According to ML-r2SCAN, W3Ga4Pd (I4/mmm) has a square root of the mean-square Fermi velocity of 4.83 ×10⁵ m/s.
At the ML-r2SCAN level, Hf2RhPt (Cmcm) shows a square root of the mean-square Fermi velocity of 4.62 ×10⁵ m/s.
At the ML-r2SCAN level, Sc3WY8 (P1, triclinic) shows a square root of the mean-square Fermi velocity of 1.47 ×10⁵ m/s.
According to ML-r2SCAN, Au3GaSb (P21/m) has a square root of the mean-square Fermi velocity of 8.2 ×10⁵ m/s.
According to ML-r2SCAN, Y3Pd3Zn2 (Cmcm) has a square root of the mean-square Fermi velocity of 3.71 ×10⁵ m/s.
According to ML-r2SCAN, ScPt (Cmcm, orthorhombic) has a square root of the mean-square Fermi velocity of 5.07 ×10⁵ m/s.
At the ML-r2SCAN level, AlV7Ga2Tc2 (P4/mmm, tetragonal) shows a square root of the mean-square Fermi velocity of 2.09 ×10⁵ m/s.
According to ML-r2SCAN, Ca2Lu2Rh3 (R-3m, rhombohedral) has a square root of the mean-square Fermi velocity of 4.98 ×10⁵ m/s.
At the ML-r2SCAN level, Zn6Ni2In (Immm, orthorhombic) shows a square root of the mean-square Fermi velocity of 7.28 ×10⁵ m/s.
At the ML-r2SCAN level, Ga12MoIr3Pd9Pt3 (P63mc) shows a square root of the mean-square Fermi velocity of 4.75 ×10⁵ m/s.
According to ML-r2SCAN, LaGa4Ir2 (Cmmm) has a square root of the mean-square Fermi velocity of 6.28 ×10⁵ m/s.
According to ML-r2SCAN, BaFeCoSi2 (I-4m2) has a square root of the mean-square Fermi velocity of 2.95 ×10⁵ m/s.